Neural-network predictions for materials that may not exist

[ML-r2SCAN+rVV10] ordered Li2Se0.5S0.5 in #57: bulk elastic modulus = 38.2 GPa
[ML-DFT (r2SCAN)] Ni13Zn2 in P-1: Drude plasma frequency = 5.08 eV
[ML-DFT (r2SCAN)] Mn2Zn6Ga in #69: bulk elastic modulus = 91 GPa
[ML-DFT (r2SCAN)] EuAg15BeAl7Y8O32 in #1: rigidity modulus = 38.4 GPa
[ML-RPBE] (100)-oriented HoTaTe surface in #5: COOH adsorption energy (RPBE) = -1.74 eV
[ML-r2SCAN+rVV10] Mo(110) on SrVO3(110) (cubic perovskite structure) (remark: this method failed a lab check): ideal work of separation (W_sep) = 2.30 J m⁻²
[ML-r2SCAN+rVV10] Y6BTe5 in Pbam: E_f = -1.41 eV per atom
[ML-DFT (r2SCAN)] BaSc2PtO5 in #127, at 300 K: isotopically pure lattice thermal conductivity = 4.1 W/mK
[ML-hybrid DFT (HSE06)] CeSi3O8 in Pm-3m: estimated electronic band gap = 3.46 eV
[ML-DFT (r2SCAN)] BaCr2TiO6 in #63: high-frequency dielectric constant ε_∞ = 4.37
[ML-DFT (r2SCAN)] BaMg(HfO3)2 in #139: electron effective mass = 0.69 m_0
[ML-r2SCAN+rVV10 with HSE06 band edges] cubic NaCl(110) on a cubic PbTiO3(100) substrate: hole barrier from NaCl into PbTiO3 = -1.09 eV
[ML-DFT (r2SCAN)] amorphous SiO2/HfO2 with an oxide layer of 50% Mg and 50% Lu (remark: a learned potential made the glass; this method failed a lab check; the HfO2 is largely crystalline): ΔVt = -0.283 V
[ML-DFT (r2SCAN)] Y17Al6OsO36 in P1: rigidity modulus = 70 GPa
[ML-r2SCAN+rVV10] tetragonal TiAl(001) on a tetragonal HfO2(101) substrate, coincidence cell 4 (remark: this method failed a lab check): separation work = 2.44 J m⁻²
[ML-r2SCAN+rVV10 with HSE06 band edges] Nb(110)/SnO2(110) (rutile type) interface: Schottky barrier to the conduction band = -0.49 eV